Properties predicted by machine learning for real and hypothetical materials:

According to ML-r²SCAN, Fe2Pd9Ge (iron palladium germanide) in Imm2 has a free-carrier plasma frequency of 3.54 eV.

According to ML-r²SCAN, Zr2Y2Ba3Si16N28 in Cm has a formation energy from the elements of -1.44 eV per atom.

According to ML-r2SCAN+U and HSE06, ErMnO3 in Pnma has a static dielectric constant of 17.3.

At the ML-r2SCAN+U level, Li3Y3TiS8 (lithium yttrium titanium sulfide) in R-3m (remark: without LO-TO splitting) shows an ω_max(Γ) of 341 cm⁻¹.

According to ML-HSE, the (10-11) surface of FeVO4 in R3 (from the bulk band edges) has an ionization potential (IP) of 9.08 eV.

According to ML-HSE, Sr5Br8Cl2 in P4/n has a predicted E_gap of 5.80 eV.

According to ML-r2SCAN+rVV10, Cd16As4H15Cl5 in P3m1 has a bulk modulus of 28.7 GPa.

According to ML-DD-RSH-CAM, N on Te's site in Al2Te5 in C2/m (remark: further charges may be stable) has a (+/0) thermodynamic transition level above the valence band edge of 0.06 eV.

According to ML-r²SCAN, NaLiSr4Co16Al12Si4 in P4mm has a formation energy from the elements of -0.40 eV per atom.

At the ML-r2SCAN+rVV10 with HSE06 band edges level, Sr(111) on B2O3(01−11) (trigonal boria structure) shows an n-SBH of 1.80 eV.

According to ML-r2SCAN+rVV10, NbNi2S3 in bilayer form (remark: this method failed a lab check) has a reversible work of separation per unit interface area of 0.359 J m⁻².

According to ML-r2SCAN+rVV10, the LiI(111) (Fm-3m)/Si(110) (Fd-3m) interface, lattice match 4 (remark: this method failed a lab check) has a work of separation (WoS) of 0.45 J m⁻².

According to ML-r2SCAN+rVV10 with HSE06 band edges, TaS2/MoSi2N4 monolayer (remark: this method failed a lab check) has an n-SBH of 1.99 eV.

At the ML-r2SCAN with HSE06's shift level, Ga16.3Nb15La2.7O66 glass (remark: a learned potential made the glass; this method failed a lab check) shows a predicted optical band gap (Tauc) of 4.45 eV.

At the ML-r2SCAN+rVV10 with HSE06 band edges level, the Ba2PbO4(001) (I4/mmm)/Ca4Sb2O(001) (I4/mmm) heterojunction shows a VBM of Ba2PbO4 relative to Ca4Sb2O of -2.76 eV.

According to ML-r2SCAN+rVV10 with HSE06 band edges, the MgSiAs2(001) (I-42d)/NaN3(01-12) (R-3m) heterojunction has a VBM of MgSiAs2 relative to NaN3 of 2.23 eV.

At the ML-r²SCAN level, a (112)-oriented surface of Na4NH in I4_1/a shows an ionization potential (IP) of 2.43 eV.

According to ML-r²SCAN, Ta0.73La0.22Sc0.05 glass (remark: a learned potential made the glass) has a mass density (ρ) of 12.14 g/cc.

According to ML-r2SCAN+rVV10, the MgTe(10-10) (P6_3mc)/TaO2(100) (P4_2/mnm) interface (remark: this method failed a lab check) has a work of separation (WoS) of 0.79 J m⁻².

At the ML-GGA-PBEsol level, a (100)-oriented surface of Rb3Se4Te2 in C2/m shows a work function φ of 4.05 eV.

According to an ML model of a dielectric-dependent hybrid with spin–orbit coupling, a β-In0.5Al1.5O3/β-Ga1.5Al0.5O3 heterostructure, coherently strained to (010)-oriented β-Ga2O3 (remark: this method failed a lab check) has a CBM of β-Al0.5Ga1.5O3 relative to β-Al1.5In0.5O3 of -0.32 eV.

According to ML-HSE, a (100)-oriented surface of ScBa2SbS5 in Pnma (from the bulk band edges) has an ionization potential (IP) of 5.81 eV.

According to ML-r²SCAN, a (201)-oriented surface of Y4Sc6Ti5P15 (yttrium scandium titanium phosphide) in C2/m has a specific surface energy of 1.11 J m⁻².

According to ML-r2SCAN+rVV10, Zn24.5Si11.6W4O59.8 glass (remark: a learned potential made the glass) has a mass density (ρ) of 4.74 g/cc.

According to ML-r²SCAN, the (11-20) surface of Sc3CrN2 in P-3m1 has a specific surface energy of 1.50 J m⁻².

According to ML-r²SCAN, a (100)-oriented surface of La-Pt-Ga compound LaPtGa2 in Cmcm has a work function φ of 3.80 eV.

According to ML-r²SCAN, Pd3Cu3Zn2 in Pmmm has a free-carrier plasma frequency of 5.91 eV.

According to ML-r2SCAN+U, LaAgMo2O8 (silver lanthanum molybdate) in I4/m has a formation energy from the elements of -2.30 eV per atom.

According to ML-r2SCAN+rVV10, Sn2H3NiPO3Cl2 in P-1 (remark: without LO-TO splitting) has an ω_max(Γ) of 3253 cm⁻¹.

According to ML-r²SCAN, Mg3Mn3Ni17Sb10 (magnesium manganese nickel antimonide) in I4/mcm has a free-carrier plasma frequency of 2.65 eV.

At the ML-r²SCAN level, the (01-1) surface of La7V3W4O30 in P-1 shows a specific surface energy of 0.56 J m⁻².

At the ML-r2SCAN+rVV10 level, Li3SbSe3 in P2_13 shows a hole effective mass m_p* of 3.3 m_0.